Estimated by a model fitted to DFT

## rhombohedral SmSI (0001) on a hexagonal BeO (10-10) substrate
ML-r²SCAN+rVV10 results
ideal work of separation (W_sep): 0.25 J/m^2

## R-3m RbSmSe2(10-11) on I4/mcm BaTe2(112)
ML-r²SCAN+rVV10 results
ideal work of separation (W_sep): 0.49 J/m^2

## Fm-3m Co(100) on Pm-3m Ca3SnO(100)
ML-r²SCAN+rVV10 results
remark: this method failed a lab check: work of separation
ideal work of separation (W_sep): 1.02 J/m^2

## Fd-3m NdPt2(110) on Ia-3 Gd2O3(110)
ML-r²SCAN+rVV10 results
remark: this method failed a lab check: work of separation
ideal work of separation (W_sep): 1.95 J/m^2

## cubic Co2FeSi (110) on a monoclinic Y2Si2O7 (110) substrate
ML-r²SCAN+rVV10 results
remark: this method failed a lab check: work of separation
ideal work of separation (W_sep): 1.18 J/m^2

## cubic BP (110) on a cubic PtP2 (110) substrate
ML-r²SCAN+rVV10 results
ideal work of separation (W_sep): 2.56 J/m^2

## trigonal SiO2 (10-10) on a cubic K2Se (110) substrate
ML-r²SCAN+rVV10 results
ideal work of separation (W_sep): 1.36 J/m^2

## hexagonal TaSi2 (0001) on a cubic HfRu (111) substrate
ML-r²SCAN+rVV10 results
ideal work of separation (W_sep): 5.06 J/m^2